AlNa5O4 (P2_1/m), Na–Al exchange defect, charge: 0 by ML-r2SCAN => formation energy of a pair of neighbouring anti-site defects 2.30 eV
ordered Zr0.5Ti0.5O2 (P1), Zr–Ti exchange defect, charge: 0 by ML-r2SCAN => formation energy of a pair of neighbouring anti-site defects -0.01 eV